Estimates, from a fitted model

For each compound: ML-estimated formation enthalpy [eV per atom]; ML-estimated volume modulus [GPa]; ML-estimated volume per atom [Å³]
B11V8 is -0.81, 265, 8.55
Ni0.4Mn0.6O is -1.72, 160, 10.11
FCl is -0.50, 7.7, 20.0
PdO3 is -0.18, 79, 11.27
Rb2FeSnSe4 is -0.88, 20.5, 31.7
Ge2OF2 is -1.84, 18.8, 16.97
AuAs2 is -0.02, 100, 20.1
Fe3Si3H2 is -0.26, 149, 9.87
NaAg9Te5 is -0.20, 47.9, 24.0
Cd2Cu is -0.01, 71, 18.13
Eu3Cu3AsO10 is -2.21, 127, 12.54
LuO is -3.09, 168, 13.05
CeBrCl4 is -1.74, 11.9, 31.3
Rb2NaLaCl6 is -2.44, 18.5, 31.8
NdTi5 is -0.01, 80, 20.0
Fe2RuP is -0.37, 202, 11.98